Neural-network predictions (not calculations):

Ti15Sr16PoO48 [R-3]
functional: ML-r2SCAN
predicted E_g: 1.86 eV

InP [F-43m], Mg on In's site
functional: ML-HSE06
remark: further charges may be stable
(0/-1) CTL above the VBM: 0.04 eV

PbCaSbGeTe4 [Pmmm], (021)-oriented surface
functional: ML-r2SCAN+rVV10
γ_surf: 0.37 J/m2

Rb3KAg2P2 [Pm], (001) surface
functional: ML-r2SCAN+rVV10
γ_surf: 0.37 J/m2

P4_2/mnm FeF2(001) with a P-6m2 MoP(10-10) overlayer
functional: ML-r2SCAN+rVV10 with HSE06 band edges
remark: this method failed a lab check
electron injection barrier: 2.10 eV

monolayer Sb2Te3 on W(110)
functional: ML-r2SCAN+rVV10 with HSE06 band edges
remark: this method failed a lab check
electron injection barrier: -0.18 eV

a-SiO2/(Ho,Zr)O_x/a-HfO2 (Ho:Zr = 75:25 in the interlayer)
functional: ML-r2SCAN
remark: a learned potential made the glass; this method failed a lab check; the HfO2 is largely crystalline
ΔV_T: -0.278 V

film of CaW on a-HfSiO4
functional: ML-r2SCAN
remark: a learned potential made the glass
ideal work of separation with unrelaxed surfaces: 2.45 J/m2